Estimates for ideal, clean interfaces

CuPN2(110)/AlN(10-10) stack by ML-predicted r²SCAN+rVV10 → work of separation 1.85 J/m2